Estimated by a model fitted to DFT

We ran surrogate r²SCAN+rVV10 on Al5C3N (0001) with an YPt3 (111) overlayer (remark: this method failed a lab check: work of separation) and found that its W_sep is 1.73 J m-2.
When P21/c Ca3WO6(001) on Fm-3m PbSe(110) is calculated with surrogate r²SCAN+rVV10, the W_sep is 0.69 J m-2.